Surrogate-model predictions

## Fm-3m YP(100) on Pnma CaH2(011)
ML-estimated r²SCAN+rVV10 results
remark: this method failed a lab check: work of separation
separation work: 0.87 J m⁻²

## SiTe2(10-10) [P-3m1]/La2SiO5(100) [P2_1/c] interface
ML-estimated r²SCAN+rVV10 results
remark: this method failed a lab check: work of separation
separation work: 0.37 J m⁻²

## AlInAs2(001) [P-4m2] [zincblende (100)]/AlAs(110) [F-43m] interface
ML-estimated r²SCAN+rVV10 results
separation work: 0.83 J m⁻²

## Sb(0001) [R-3m]/ScCl3(0001) [R-3] interface
ML-estimated r²SCAN+rVV10 results
remark: this method failed a lab check: work of separation
separation work: 0.21 J m⁻²

## C2/c Cu6Sn5(001) on Pm-3m SrTiO3(100)
ML-estimated r²SCAN+rVV10 results
remark: this method failed a lab check: work of separation
separation work: 0.87 J m⁻²

## YScO3(001) [Pnma]/Pb2O3(100) [P2_1/c] interface
ML-estimated r²SCAN+rVV10 results
separation work: 1.24 J m⁻²

## Li(110)/YTaO4(−111) stack
ML-estimated r²SCAN+rVV10 results
remark: this method failed a lab check: a work of adhesion's change between two substrates
ideal work of separation (W_sep): 1.2 J m⁻²

## Cd(0001) [P6_3/mmc]/ScNbO4(110) [P2/c] interface
ML-estimated r²SCAN+rVV10 results
remark: this method failed a lab check: work of separation
separation work: 0.42 J m⁻²

## TbTe(100) [Fm-3m]/PdCu3(110) [Pm-3m] interface
ML-estimated r²SCAN+rVV10 results
separation work: 2 J m⁻²

## ZrRh3(111) [Pm-3m]/Sb2Te2Se(0001) [R-3m] interface
ML-estimated r²SCAN+rVV10 results
remark: this method failed a lab check: work of separation
separation work: 1.73 J m⁻²

## HgPo(100) [Fm-3m]/Cu15Si4(100) [I-43d] interface
ML-estimated r²SCAN+rVV10 results
separation work: 1.64 J m⁻²

## Pa-3 PdAs2(111) on Im-3m Fe(111)
ML-estimated r²SCAN+rVV10 results
separation work: 3.92 J m⁻²

## Im-3m Nb(110) on Im-3m Mo(110)
ML-estimated r²SCAN+rVV10 results
separation work: 5.18 J m⁻²

## In(001) [I4/mmm]/MoB(001) [I4_1/amd] interface
ML-estimated r²SCAN+rVV10 results
separation work: 1.93 J m⁻²

## LaPb3(100) [Pm-3m]/ScAlO3(100) [Pnma] interface
ML-estimated r²SCAN+rVV10 results
remark: this method failed a lab check: work of separation
separation work: 1.42 J m⁻²

## Pm-3n Nb3Sn(110) on P21/c Pd7Se2(001)
ML-estimated r²SCAN+rVV10 results
separation work: 4.58 J m⁻²

## Ti3AlC2(0001) [P6_3/mmc]/Ca3WO6(010) [P2_1/c] interface
ML-estimated r²SCAN+rVV10 results
remark: this method failed a lab check: work of separation
separation work: 2.99 J m⁻²

## La(111) on LiAlO2(100) (γ-LiAlO2 structure)
ML-estimated r²SCAN+rVV10 results
remark: this method failed a lab check: a work of adhesion's change between two substrates
ideal work of separation (W_sep): 0.52 J m⁻²

## In(001) [I4/mmm]/Ir4Si5(001) [P2_1/m] interface
ML-estimated r²SCAN+rVV10 results
separation work: 2.25 J m⁻²

## TiN(100) [Fm-3m]/V2B3(111) [Cmcm] interface
ML-estimated r²SCAN+rVV10 results
separation work: 2.54 J m⁻²

## P4/mmm NbIr(101) on P63mc MoN(11-20)
ML-estimated r²SCAN+rVV10 results
separation work: 4.19 J m⁻²

## Ta(110)/V-terminated V3Si(111) stack
ML-estimated r²SCAN+rVV10 results
remark: this method has passed no lab check, and failed one on pairs that react
ideal work of separation (W_sep): 4.62 J m⁻²

## NaCl(100) [Fm-3m]/Bi2In4S9(100) [P2_1/m] interface
ML-estimated r²SCAN+rVV10 results
separation work: 0.2 J m⁻²

## Ga(010)/InTaO4(010) stack
ML-estimated r²SCAN+rVV10 results
remark: this method failed a lab check: a work of adhesion's change between two substrates
ideal work of separation (W_sep): 1.31 J m⁻²